Estimates, from a fitted model

Columns: ML-estimated Debye temperature θ_D [kelvin]; ML-estimated formation enthalpy [eV/atom]
Sr8Ga7.9Si38.1: 417, -0.21
yttrium zirconate: 582, -3.84
Sr4CaCu3Ge4: 271, -0.50
indium monoxide: 274, -1.59
Cu0.84Au0.16: 298, -0.04
Al13Eu: 411, -0.15
BaSSb: 199, -1.50
AlCF6NS3: 227, -1.60
Ta2B3Al9Ru6Mo12: 447, -0.41
SrB9: 944, -0.35
Br0.03I0.97Li: 198, -1.42
Mn0.1Fe70.9Si29: 535, -0.26
TaGeS2: 274, -0.94
MgSb2: 208, -0.27
Ga6Sb15Zn: 233, -0.13
Cd0.4Ni0.6O: 434, -1.27
Cu4GdIr: 283, -0.26
Pd0.96In0.04: 271, -0.07
CuFeSrTe3 (#63): 181, -0.74
GePtY: 284, -1.16
CoS1.34Te0.66: 354, -0.42
BaInNi4: 247, -0.20
Co3S: 382, -0.20
Ge2O6SrZn: 419, -2.27